# Predictions of a model fitted to DFT for real and hypothetical materials

Formula, Symmetry, Method, ΔE_f [eV atom⁻¹]
cubic O3SZn4, P-43m, ML-r2SCAN+rVV10, -1.4
Zr2Mo3Cr, Pmmm, ML-r2SCAN, 0.0
tetragonal Au2CaMg4, P42/mnm, ML-r2SCAN, -0.5
SiGaO2N, P2, ML-r2SCAN, -2.0